Learned estimates of DFT results (not simulated directly):

BeRbF3 (space group Pm-3m), (100) facet, from the bulk band edges
functional: ML-DFT-r2SCAN
ionization energy: 7.72 eV

monolayer MoSSe (S side down)/Sb(01-12) interface
functional: ML-r²SCAN+rVV10
unrelaxed work of separation: 0.37 J/m²

TlNaF4 (space group R-3)
functional: ML-r²SCAN+rVV10
shear modulus: 20.9 GPa

ScC3Bi4 (space group P4/mmm)
functional: ML-DFT-PBEsol
bulk modulus: 47.7 GPa

I4/mmm In(101) on P63mc CdS(10-10)
functional: ML-r²SCAN+rVV10 with HSE06 band edges
remark: this method failed a lab check
electron barrier: 0.39 eV

Au4ZnAl3La3 (space group I4/mmm), (112) facet
functional: ML-DFT-r2SCAN
work function: 3.47 eV

Cs2WS4 (space group Pnma), (015) surface
functional: ML-r²SCAN+rVV10
ionization energy: 5.29 eV

a-Lu0.6B0.4O1.5 on top of InGaAs2
functional: ML-r²SCAN with hybrid band edges
remark: a learned potential made the glass; this method failed a lab check
electron barrier: 3.41 eV

C2HCsN8 (space group Pc), (100) facet, from the bulk band edges
functional: ML-DFT-r2SCAN
ionization energy: 6.05 eV

Ta16Te48IrPd7 (space group Pm)
functional: ML-r²SCAN+rVV10
plasma frequency: 1.23 eV

Au3Mg deposited on a-Al2O3
functional: ML-DFT-r2SCAN
remark: a learned potential made the glass; this method failed a lab check
effective work function: 4.15 eV

Ti3Zn2 (space group I4/mmm), (112) surface
functional: ML-DFT-PBEsol
work function: 3.90 eV

monolayer WSi2N4/Td-MoTe2 interface
functional: ML-r²SCAN+rVV10
unrelaxed work of separation: 0.27 J/m²

BiY6Mg5 (space group Immm)
functional: ML-DFT-r2SCAN
plasma frequency: 2.40 eV

Hf2AlSi2 (space group Immm)
functional: ML-DFT-r2SCAN
bulk modulus: 143 GPa

V2CdAg2BaO8 (space group P-3), Al-for-Cd substitution
functional: ML-DFT-HSE06
remark: further charges may be stable
transition level above valence band (+1/0): 3.09 eV

Sr3SiI2 (space group Fddd), neutral Sr vacancy, Sr-rich
functional: ML-r²SCAN+rVV10
defect formation energy: 2.53 eV

InNaTe (space group Pnma), In–Te exchange defect, charge: 0
functional: ML-DFT-r2SCAN
energy to exchange two nearby atoms: 1.60 eV

bilayer TiTeSe
functional: ML-r²SCAN+rVV10
remark: this method failed a lab check
work of separation: 0.331 J/m²

amorphous SiO2/HfO2 gate stack with 50% Ca–50% Ta oxide dipole layer
functional: ML-DFT-r2SCAN
remark: a learned potential made the glass; this method failed a lab check; the HfO2 is largely crystalline
threshold shift: -0.472 V

Au2Co2Y5 (space group P-1)
functional: ML-DFT-r2SCAN
estimated band gap: 0.00 eV

monolayer arsenene/CoSi2(110) interface
functional: ML-r²SCAN+rVV10
unrelaxed work of separation: 1.34 J/m²

Pbca PdSe2(001)/Fd-3m Si(110) junction
functional: ML-r²SCAN+rVV10 with HSE06 band edges
valence offset (film less substrate): 0.41 eV

CsKYb2P2 (space group P4mm)
functional: ML-r²SCAN+rVV10
estimated band gap: 0.00 eV

amorphous Ge23Sn18In18Se41
functional: ML-r²SCAN+rVV10
remark: a learned potential made the glass
density: 5.52 g/cm³

LaPd5/GaP(110) interface
functional: ML-DFT-r2SCAN
interface energy: -0.06 J/m²

Ca2TlKS4 (space group P-6m2)
functional: ML-DFT-r2SCAN
mean electron mass: 0.38 m_e

TlIrS3 (space group R-3)
functional: ML-DFT-r2SCAN
shear modulus: 19.5 GPa

BaRhAs (space group P213)
functional: ML-PBEsol+SOC
phonon-limited resistivity at 300 K: 69 μΩ cm

Ca2PbS4 (space group P2/m), neutral S monovacancy, S-rich
functional: ML-r²SCAN+rVV10
defect formation energy: 0.85 eV

Zr2TaWC4 (space group R-3m), (10-14) surface
functional: ML-DFT-PBEsol
work function: 3.53 eV

double-layer In2S5
functional: ML-r²SCAN+rVV10
remark: this method failed a lab check
work of separation: 0.380 J/m²